Within ML-r2SCAN with HSE06 band edges, the diamond (111)/CuAl2 interface (remark: this method failed a lab check) is found to have an E_c − E_F at the interface of 4.44 eV. the 6H-SiC (000-1)/ErAu interface was studied in ML-r2SCAN with HSE06 band edges (remark: this method failed a lab check; 4f levels left out), where its E_c − E_F at the interface equals 1.60 eV. Within ML-r2SCAN with HSE06 band edges, Ca5Sb3 on O-terminated diamond(110) (remark: this method failed a lab check) is found to have an E_c − E_F at the interface of 3.09 eV. Within ML-r2SCAN with HSE06 band edges, the O-terminated diamond (111)/ZrGa interface (remark: this method failed a lab check) is found to have an E_c − E_F at the interface of 3.81 eV.